Output of a DFT surrogate for real and hypothetical materials:

Task: estimate the ML-r2SCAN+rVV10 result for amorphous Mg62Sn20Sb18 oxide (remark: a learned potential made the glass).
Answer: energy of formation -2.34 eV/atom

Q: What does ML-r2SCAN+rVV10 give for P63/mmc Hf(0001) on Pbcn FeAl3Si2(001) (remark: this method failed a lab check)?
A: The interfacial work of separation is 3.80 J/m2.

Task: estimate the ML-r2SCAN+rVV10 result for the (0001) BTe surface in No. 166.
Answer: E_vac − E_VBM 4.86 eV

Q: What does ML-r2SCAN meta-GGA give for ReLi3O5 in No. 46?
A: The estimated bandgap is 2.84 eV.

Q: What does ML-r2SCAN with HSE06 band edges give for oxygen on the titanium site in TiHf2O6 in No. 12 (remark: further charges may be stable)?
A: The charge-state transition level (−/0) referenced to the VBM is 2.00 eV.

Task: estimate the ML-r2SCAN meta-GGA result for Bi2Ti2Zr4P3S in No. 1.
Answer: formation energy -1.18 eV/atom

Q: What does ML-r2SCAN+rVV10 give for a-Hf0.34Ta0.26Y0.23La0.17O1.93 (remark: a learned potential made the glass)?
A: The elastic modulus is 113 GPa.

Task: estimate the ML-r2SCAN meta-GGA result for Cd7Zn15Nb3Ho3O34 in No. 15.
Answer: formation energy -2.03 eV/atom

Task: estimate the ML-r2SCAN+rVV10 result for Cu8Ba8KP8 in No. 164.
Answer: formation energy -0.84 eV/atom

Q: What does ML-r2SCAN meta-GGA give for amorphous HfO2 covered by largely disordered Al3Pd (remark: a learned potential made the glass)?
A: The unrelaxed W_sep is 2.24 J/m2.

Task: estimate the ML-r2SCAN meta-GGA result for Ga6PtY in No. 123.
Answer: plasma frequency 5.01 eV

Task: estimate the ML-HSE06 hybrid DFT result for HfRaTeSe2 in No. 62.
Answer: estimated bandgap 0.81 eV